These calculated values have been blurred a little, so none is exact

HfO2 (Pca21), complex of a C_O substitution and F replacing an O atom; approximate HSE06; ε(-1/-3) referenced to the valence band edge: 5.81 eV